Machine-learning estimates, not calculations

| compound | space group | case | functional | remark | result |
|---|---|---|---|---|---|
| hexagonal La2O3 | - | Al_La-I_O complex | estimated HSE06 | shallow levels aren't counted | position of the +5/+3 level above the VBM 0.45 eV |
| c-In2O3 | - | Sr in place of one In atom paired with Zn on the In site | ML-estimated HSE06 | shallow levels aren't counted | energy of the +1/0 transition below the conduction band bottom 2.01 eV |
| β-Si3N4 | - | complex of one Re atom in place of a host Si atom and Ge occupying one Si site at nearest-neighbour separation | surrogate HSE06 | - | binding energy of the pair in charge state -3 -0.33 eV |
| h-BN | P63/mmc | Si on B's site next to interstitial Fe | ML-predicted HSE06 | - | binding energy of the pair in charge state 0 1.55 eV |
| GaN | - | H on interstitial sites with charge -1, wurtzite | surrogate r2SCAN | - | migration barrier 1.66 eV |
| diamond cubic Si | Fd-3m | complex of sulfur in place of one silicon atom and a lithium interstitial | estimated HSE06 | shallow levels aren't counted | ε(+1/0) referenced to the valence band edge 1.05 eV |
| alpha-Al2O3 | R-3c | Si on Al's site next to interstitial vanadium (V, which isn't a vacancy) | ML-HSE06 | - | pair binding energy (EF at the VBM, > 0 is attractive) -1.01 eV |
| Hf0.5Zr0.5O2 in hafnia's polar orthorhombic form, with Hf and Zr in alternate (001) planes | - | substitutional P on the Zr sublattice paired with W substituting for Hf | estimated HSE06 | - | pair binding energy (P_Zr(-3) + W_Hf(-3) → P_Zr–W_Hf(-6)) -0.36 eV |
| 4H-SiC | P63mc | complex of Ta on the C site and interstitial Co | ML-estimated HSE06 | - | complex binding energy for total charge -1 1.13 eV |
| orthorhombic Si2N2O | - | C on Si's site next to Lu on Si's site | ML-predicted HSE06 | - | pair binding energy (C_Si(0) + Lu_Si(0) → C_Si–Lu_Si(0)) 1.21 eV |
| hafnon (HfSiO4) | - | complex of substitutional Ag on the Hf sublattice and a Si_Hf substitution | ML-predicted HSE06 | shallow levels aren't counted | ε(-1/-2) above the valence band maximum 1.82 eV |
| LiTaO3 | R3c | migration of interstitial H, rhombohedral, charge -1 | surrogate r2SCAN | - | migration barrier 0.71 eV |
| Ge | Fd-3m | Ge-site Sn with an adjacent Ge vacancy, q = -2, diamond-cubic | ML-HSE06 | - | hopping barrier for long-range diffusion 1.2 eV |
| litharge-type SnO | - | diffusing Si interstitials in the +2 charge state | estimated r2SCAN | - | kinetic barrier to long-range diffusion 0.99 eV |
| InGaAs2 | P-4m2 | Si migration by the vacancy mechanism, ordered zinc-blende, on As's site, paired with a vacancy of As, charge +2 | estimated HSE06 | - | kinetic barrier to long-range diffusion 2.13 eV |
| C54 TiSi2 | - | vacancy-assisted Re on Si sites (with V_Si) | estimated r2SCAN | - | migration barrier 1.67 eV |
| rutile TiO2 | - | nearest-neighbour configuration of a single Si atom replacing Ti and Nb occupying one Ti site | ML-estimated HSE06 | shallow levels aren't counted | +1/0 ionization level above the VBM 3.19 eV |
| 2H-MoS2 | P63/mmc | Nb_Mo substitutional defect in the first coordination shell of Ca occupying one Mo site | ML-predicted HSE06 | shallow levels aren't counted | (-1/-2) level measured from the valence band maximum 0.7 eV |
| zinc-blende GaSb | F-43m | complex of Ga in place of one Sb atom and a Cl atom at an interstitial site | estimated HSE06 | shallow levels aren't counted | transition level above valence band (+1/0) 0.03 eV |
| rutile SnO2 | - | Ga on Sn's site next to interstitial Cr | surrogate HSE06 | - | binding energy for all-neutral constituents 3.03 eV |
| bixbyite Sc2O3 | - | Sn substituting for Sc adjacent to substitutional Mg on the Sc site | ML-HSE06 | - | binding energy (attraction positive) for Mg_Sc(-1) + Sn_Sc(-1) → Mg_Sc–Sn_Sc(-2) -0.09 eV |
| fluorite CeO2 | - | As substituting for O paired with a single Li interstitial at nearest-neighbour distance | estimated HSE06 | - | energy gain upon As_O(+5) + Li_i(+1) → As_O–Li_i(+6) -0.24 eV |
| zinc-blende InP | - | nearest-neighbour configuration of a single I atom replacing P and one P atom in place of a host In atom | surrogate HSE06 | - | neutral binding energy 1.18 eV |
| crystalline InGaZnO4, with Ga and Zn ordered in rows | - | Ta_In-V_Ga pair | ML-HSE06 | - | binding energy evaluated at the conduction band's bottom 2.11 eV |